Estimates, from a fitted model

For each compound: ML-estimated band gap [eV]; ML-estimated Debye temperature θ_D [kelvins]; ML-estimated volume per atom [Å³]; ML-estimated indentation hardness [GPa]
GaO3Sc is 4.93, 614, 10.99, 12
Cs19Hg7H19C3.68Se19N4O0.32 is 2.07, 121, 26.5, 0.9
Ag3In10Nb3O24 is 3.00, 372, 12.67, 7.0
OTeTi is 0.38, 253, 19.21, 3.4
Tl2Zn0.6Hg2.4Te4 is 0.84, 117, 31.1, 0.71
La0.8Bi1.2S3 is 1.10, 231, 25.1, 1.7
Hg0.0926Zn0.8334Al0.066Se1.008 is 2.13, 250, 23.2, 1.8
Al0.18Ga1.82Se4Hg is 2.00, 207, 25.3, 2.2
Cs3O13PTe3 is 3.26, 286, 16.57, 3.8
K2O2.7I0.3 is 3.07, 304, 17.40, 1.5
Pd2Si0.5Sn0.5Se4 is 0.98, 175, 23.1, 2.4
Sr2Ca0.01Cd0.99SeO6 is 3.78, 383, 13.25, 6.1
Tl2.207Zn1.045Si1.002S1.2Se2.8 is 2.09, 160, 25.7, 1.4
Ba2InO5Sm is 3.78, 323, 17.55, 5.6
Ga3Rb3Se20Si7 is 2.73, 195, 27.3, 2.9
Ce2I18Na8O53 is 2.66, 242, 15.45, 2.0